{"formula": "Na4AlIn3Ge2S12", "sg": "Pm", "xc": "ML-DFT-r2SCAN", "Debye temp. [K]": 249}
{"formula": "intermetallic ScRu2Ga", "sg": "No. 123", "xc": "ML-DFT-r2SCAN", "Debye temp. [K]": 404}
{"formula": "Nb4MoN4", "sg": "I4/m", "xc": "ML-DFT-r2SCAN", "Debye temp. [K]": 653}
{"formula": "La2NdSmSeSO8", "sg": "No. 12", "xc": "ML-DFT-r2SCAN", "Debye temp. [K]": 380}
{"formula": "potassium calcium vanadium oxide KCa3V4O12", "sg": "No. 6", "xc": "ML-r²SCAN+U", "Debye temp. [K]": 703}
{"formula": "intermetallic MgAgAu4Zn2", "sg": "No. 166", "xc": "ML-DFT-r2SCAN", "Debye temp. [K]": 169}
{"formula": "lithium indium sulfide LiInS2", "sg": "No. 166", "xc": "ML-DFT-r2SCAN", "Debye temp. [K]": 355}
{"formula": "calcium terbium selenide CaTb2Se4", "sg": "No. 62", "xc": "ML-r²SCAN+rVV10", "Debye temp. [K]": 243}
{"formula": "mercury tantalum fluoride HgTaF", "sg": "No. 8", "xc": "ML-r²SCAN+rVV10", "Debye temp. [K]": 188}
{"formula": "MgVSiO5", "sg": "No. 15", "xc": "ML-r²SCAN+U", "Debye temp. [K]": 700}
{"formula": "Ac2LaAl2FeO9", "sg": "No. 139", "xc": "ML-r²SCAN+U", "Debye temp. [K]": 564}
{"formula": "HfZrGa", "sg": "P4/nmm", "xc": "ML-DFT-r2SCAN", "Debye temp. [K]": 295}
{"formula": "NbN2Br2", "sg": "No. 2", "xc": "ML-r²SCAN+rVV10", "Debye temp. [K]": 185}
{"formula": "C14H20ZnLiN4O12", "sg": "No. 2", "xc": "ML-r²SCAN+rVV10", "Debye temp. [K]": 357}
{"formula": "chromium oxide CrO3", "sg": "No. 185", "xc": "ML-DFT-r2SCAN", "Debye temp. [K]": 277}
{"formula": "Ca3Mg2Fe6NiO15", "sg": "No. 63", "xc": "ML-r²SCAN+U", "Debye temp. [K]": 638}
{"formula": "scandium gallium copper sulfide Sc13Ga2Cu2S11", "sg": "No. 164", "xc": "ML-DFT-r2SCAN", "Debye temp. [K]": 474}
{"formula": "Sr2Pt", "sg": "Fm-3m", "xc": "ML-DFT-r2SCAN", "Debye temp. [K]": 156}
{"formula": "Ba3Ta6Mn7P4O35", "sg": "No. 146", "xc": "ML-r²SCAN+U", "Debye temp. [K]": 417}
{"formula": "magnesium titanium oxide Mg3Ti2O7", "sg": "No. 36", "xc": "ML-DFT-r2SCAN", "Debye temp. [K]": 741}
{"formula": "intermetallic HfIr4Hg2Ga", "sg": "No. 123", "xc": "ML-DFT-r2SCAN", "Debye temp. [K]": 243}
{"formula": "intermetallic MoPt7Ti2", "sg": "No. 139", "xc": "ML-DFT-r2SCAN", "Debye temp. [K]": 339}
{"formula": "thorium manganese silicide Th3MnSi5", "sg": "No. 189", "xc": "ML-DFT-r2SCAN", "Debye temp. [K]": 331}
{"formula": "K2PtS2", "sg": "P222", "xc": "ML-r²SCAN+rVV10", "Debye temp. [K]": 228}